{"formula": "monoclinic NiRe3Lu2Ge6B6", "sg": "Pm", "case": "(001) surface", "xc": "ML-DFT (PBEsol)", "work function Φ [eV]": 4.66}